Neural-network predictions for materials that may not exist (not calculations).

Formula & Space group & Case & Functional & Remark & Result \\
\hline
film of Ti₃Ir on ZnO(0001̄) & - & - & ML-r²SCAN with HSE06 band edges & this method failed a lab check & Schottky barrier height for electrons 0.0 eV \\
Rb2FeCo2Br7Cl2 & I4/mmm & at 300 K & ML-r²SCAN+U+rVV10 & - & k_L (no isotope scattering) 0.6 W/m-K \\
HfCe₂AlN & Cmcm & (110) slab & ML-r2SCAN & - & surface energy per unit area 1.3 J m⁻² \\
Ge/Al₀.₈Ta₀.₂O₁.₄₆N₀.₁₆ interface & - & - & ML-r²SCAN with hybrid band edges & a learned potential made the glass; this method failed a lab check & conduction band offset (insulator relative to the semiconductor) 2.4 eV \\
cubic SrTe(100)/rhombohedral TeO₃(112̄0) & - & - & ML-r²SCAN+rVV10 & this method failed a lab check & work of separation (WoS) 1.8 J m⁻² \\
Co(0001) on WSi-ended W5Si3(110) (W5Si3 structure) & - & - & ML-r²SCAN+rVV10 & this method failed a lab check & interfacial cleavage energy 4.6 J m⁻² \\
Mg₂FeSb₉O₂₇ & P3̄m1 & - & ML-HSE06 & - & estimated energy band gap 2.3 eV \\
Rh2AgSn & Fm-3m & (210) surface & ML-RPBE & - & *CH₃ adsorption energy ΔE from RPBE 0.9 eV \\
CsLiSiTe₂S & Pc & - & ML-PBEsol & - & modulus of rigidity (G) 6 GPa \\
Be₂AgSi₂ & P4/mbm & - & ML-r2SCAN & - & plasma energy ħω_p 5.7 eV \\
NiPdO₂ & R3̄m & (011̄8) slab & ML-r2SCAN & - & ΔE_H₂O* (r2SCAN) -0.9 eV \\
Rb₃YbV₂O₈ & P3̄m1 & Rb antisite on the Yb site & ML-HSE06 & further charges may be stable & acceptor level (−/0) above E_v 1.3 eV \\
Sc₂Zn₁₈Ni₃Pt₂ & P6mm & - & ML-PBEsol + SOC & - & resistivity ρ at 300 K 41 μΩ-cm \\
Be2Al3B3O11 & P-1 & - & ML-GW (G0W0 from r²SCAN) & - & estimated energy band gap 10.2 eV \\
Mo₂Se₃O & P3m1 & neutral missing Mo atom, Mo-rich regime & ML-r²SCAN+rVV10 & - & E_form 6.1 eV \\
Au₃Hf₃S₈ & R3̄m & - & ML-r2SCAN & - & plasma energy ħω_p 1.8 eV \\